Task: estimate the ML-r²SCAN with HSE06 band edges result for C<sub>As</sub> in monoclinic zinc diarsenide (remark: further charges may be stable).
Answer: (-/0) acceptor level above the valence band 0.04 eV

Q: What does ML-DFT (r2SCAN) give for orthorhombic Sb<sub>3</sub>Sc<sub>4</sub>Se [Pmm2]?
A: The formation energy is -1.25 eV/atom.